Estimated by a model fitted to DFT

## tetragonal Cu₂CdSiTe₄(103) with a rhombohedral HgIn(101̄4) overlayer
estimated r2SCAN+rVV10 results
remark: this method failed a lab check: work of separation
work of separation: 0.87 J/m²

## cubic La(100) with a C15 PrPt₂(100) overlayer
estimated r2SCAN+rVV10 results
work of separation: 3.03 J/m²

## orthorhombic RbO(011) with a hexagonal perovskite Ba₅Nb₄O₁₅(0001) overlayer
estimated r2SCAN+rVV10 results
work of separation: 0.6 J/m²

## monoclinic TaTe₂(201̄) with a face-centered cubic Pt(111) overlayer
estimated r2SCAN+rVV10 results
work of separation: 1.58 J/m²

## cubic GaAs(110) with a hexagonal LiPd(101̄0) overlayer
estimated r2SCAN+rVV10 results
remark: this method failed a lab check: work of separation
work of separation: 1.94 J/m²

## cubic FeSi(100) with a cubic Mo₃Si(100) overlayer
estimated r2SCAN+rVV10 results
remark: this method failed a lab check: work of separation
work of separation: 4.23 J/m²

## tetragonal Ga₂AsP(112) [zincblende (110)] with an orthorhombic BaAu₂P₄(001) overlayer
estimated r2SCAN+rVV10 results
work of separation: 1.06 J/m²

## Pbam Ru5Si3(010) on R-3c NdAlO3(01-12)
estimated r2SCAN+rVV10 results
remark: this method failed a lab check: work of separation
work of separation: 1.62 J/m²

## rhombohedral Ga₂O₃(011̄2) with a NaCl-type NdN(100) overlayer
estimated r2SCAN+rVV10 results
work of separation: 2.63 J/m²

## trigonal Ag₂BaS₂(0001) with a CrSi2-type TaGe₂(0001) overlayer
estimated r2SCAN+rVV10 results
remark: this method failed a lab check: work of separation
work of separation: 1.2 J/m²

## Re(0001) in contact with Ni₂Si(210)
estimated r2SCAN+rVV10 results
remark: this method has passed no lab check, and failed one on pairs that react
work of separation: 4.34 J/m²

## I-42m NiSi3P4(100) on I4/mmm BaO2(001)
estimated r2SCAN+rVV10 results
work of separation: 1.6 J/m²

## Pmn21 AgCu2PS4(010) on R-3m Bi2Te2S(0001)
estimated r2SCAN+rVV10 results
work of separation: 0.31 J/m²

## Ta(110) in contact with InTaO₄(1̄11)
estimated r2SCAN+rVV10 results
remark: this method failed a lab check: a work of adhesion's change between two substrates
work of separation: 2.67 J/m²

## I41/amd WB(001) on P4mm BaTiO3(100)
estimated r2SCAN+rVV10 results
remark: this method failed a lab check: work of separation
work of separation: 1.66 J/m²

## cubic GeTe(100) with an orthorhombic PtSi(100) overlayer
estimated r2SCAN+rVV10 results
remark: this method failed a lab check: work of separation
work of separation: 1.34 J/m²

## tetragonal TeO₂(101) with a NaCl-type TbAs(100) overlayer
estimated r2SCAN+rVV10 results
remark: this method failed a lab check: work of separation
work of separation: 1.23 J/m²

## columbite-type MgNb₂O₆(010) with a cubic SrTiO₃(110) overlayer
estimated r2SCAN+rVV10 results
work of separation: 1.44 J/m²

## B2 TbZn(100) with a rhombohedral PdCoO₂(011̄2) overlayer
estimated r2SCAN+rVV10 results
work of separation: 3.86 J/m²

## orthorhombic BaMgF₄(010) with a cubic ZnGa₂O₄(110) overlayer
estimated r2SCAN+rVV10 results
work of separation: 0.82 J/m²

## tetragonal BaAu₂O₄(100) with a cubic SiC₂N₄(100) overlayer
estimated r2SCAN+rVV10 results
work of separation: 1.23 J/m²

## Mn5Si3-type Ti₅Si₃(101̄1) with an orthorhombic Nb₃B₄(001) overlayer
estimated r2SCAN+rVV10 results
work of separation: 4.68 J/m²

## cubic InSb(111)A with a cubic RuTe₂(111) overlayer
estimated r2SCAN+rVV10 results
work of separation: 1.51 J/m²

## rhombohedral ZnGeO₃(0001) with a trigonal Sb₂Te(0001) overlayer
estimated r2SCAN+rVV10 results
remark: this method failed a lab check: work of separation
work of separation: 0.43 J/m²

## cubic CoAl₂O₄(111) with a monoclinic ScAl₃N₄(010) [wurtzite (11-20)] overlayer
estimated r2SCAN+rVV10 results
work of separation: 2.63 J/m²

## A15 Cr₃Si(111) with a CuAu-type NbIr(101) overlayer
estimated r2SCAN+rVV10 results
work of separation: 4.73 J/m²

## cubic ThO₂(111) with a cubic AgBr(100) overlayer
estimated r2SCAN+rVV10 results
work of separation: 0.51 J/m²

## CuPd(110) in contact with LiF(001)
estimated r2SCAN+rVV10 results
remark: this method failed a lab check: a work of adhesion's change between two substrates
work of separation: 0.44 J/m²

## tetragonal Y₂BiO₂(103) with a hexagonal NiAs(101̄1) overlayer
estimated r2SCAN+rVV10 results
work of separation: 1.39 J/m²

## P63/mmc MoSe2(0001) on Cmcm CsCuO(110)
estimated r2SCAN+rVV10 results
work of separation: 0.29 J/m²

## α-CaF₂(110) with a cubic LaRh₂(110) overlayer
estimated r2SCAN+rVV10 results
remark: this method failed a lab check: work of separation
work of separation: 1.11 J/m²

## tetragonal CdGeAs₂(110) with a hexagonal MoP(101̄0) overlayer
estimated r2SCAN+rVV10 results
remark: this method failed a lab check: work of separation
work of separation: 1.09 J/m²